Output of a DFT surrogate for materials that may not exist.

## CoSbO4 (space group I41md), at 300 K
ML-r²SCAN+U results
frequency below which heat is carried (50%): 91 cm-1